Surrogate-model predictions

ML-r²SCAN+rVV10 run on Fm-3m Co(110)/I222 Ag2BaSnS4(100) (remark: this method failed a lab check: work of separation) finished: work per unit area to separate the interface into two free surfaces = 1.94 J/m2
ML-r²SCAN+rVV10 run on P4/nmm NdOBr(001)/P42/nmc ZrO2(001) finished: work per unit area to separate the interface into two free surfaces = 0.29 J/m2
ML-r²SCAN+rVV10 run on R-3m Pt3Te4(0001) on P-3m1 Ta2C(0001) finished: work per unit area to separate the interface into two free surfaces = 2.27 J/m2
ML-r²SCAN+rVV10 run on Fd-3m LaNi2(100)/Im-3m Ra(110) finished: work per unit area to separate the interface into two free surfaces = 1.31 J/m2
ML-r²SCAN+rVV10 run on I4/mcm Ta2Si(101)/P21/c TaON(100) (remark: this method failed a lab check: work of separation) finished: work per unit area to separate the interface into two free surfaces = 2.48 J/m2
ML-r²SCAN+rVV10 run on Pa-3 PdSb2(110)/Fm-3m NiSi2(110) finished: work per unit area to separate the interface into two free surfaces = 1.9 J/m2
ML-r²SCAN+rVV10 run on Fm-3m Au(111)/R-3m HgIn(01-12) finished: work per unit area to separate the interface into two free surfaces = 1.64 J/m2
ML-r²SCAN+rVV10 run on P63/mmc Cd(10-11)/P4/mmm FePd(101) finished: work per unit area to separate the interface into two free surfaces = 2.46 J/m2